Values estimated by a neural network for materials that may not exist (not first-principles results)

With ML-r²SCAN+rVV10, we obtain for Ti(10-10) deposited on Cu(110), lattice match 4 (remark: this method failed a lab check) an interface separation energy of 4.11 J/m2. With ML-DFT-r2SCAN, we obtain for the YbIrAu (0 0 1) surface in No. 63 a surface formation energy of 1.38 J/m2.